# Predictions of a model fitted to DFT (not simulated directly)

Calculations on the (01-18) surface of BaScMg17 (R3m) with ML-BEEF-vdW, on RPBE's structures yield an E_ads of OH (BEEF-vdW) of -1.99 eV.
Calculations on the (110) MnNiIrAl surface (F-43m) with ML-RPBE yield a DFT (RPBE) adsorption energy for O* of -0.28 eV.
Calculations on the (001) Nb₂Se surface (C2/m) with ML-RPBE yield a DFT (RPBE) adsorption energy for H* of -0.10 eV.
With ML-BEEF-vdW, on RPBE's structures, we obtain for the (112) MgAg₂Ga₄ surface (Imm2) a BEEF-vdW oxygen adsorption energy E_ads of -0.68 eV.
Calculations on the (010) surface of TaNb2Sb (Ama2) with ML-BEEF-vdW, on RPBE's structures yield a BEEF-vdW nitrogen adsorption energy E_ads of -2.25 eV.
With an ML model of the study of adsorption in HSE06+D4 (starting from r2SCAN's structures), we obtain for the (201) Zr₂Si₃Ge₃N₈ surface (Cmmm) an adsorption energy of hydrogen from HSE06 with the D4 dispersion correction of -0.93 eV.
Calculations on the (110) PtGaSn surface (F-43m) with ML-r2SCAN yield an E_ad of H using r²SCAN of -0.12 eV.
With ML-r2SCAN, we obtain for the (100) selenium monoxide surface (Fm-3m) an E_ad of H using r²SCAN of -0.23 eV.
With ML-RPBE, we obtain for the (001) Si₁₁N₁₂ surface (I4/m) a DFT (RPBE) adsorption energy for N* of -0.14 eV.
With ML-RPBE, we obtain for the (110) surface of ZrSn2O6 (P42/mnm) a DFT (RPBE) adsorption energy for H* of -0.92 eV.
With ML-RPBE, we obtain for the (115) Ti₃CrAl₁₂ surface (P4/mmm) a DFT (RPBE) adsorption energy for S* of -1.97 eV.
Calculations on the (001) zirconium disilicide surface (Fddd) with ML-RPBE yield a DFT (RPBE) adsorption energy for O* of -1.27 eV.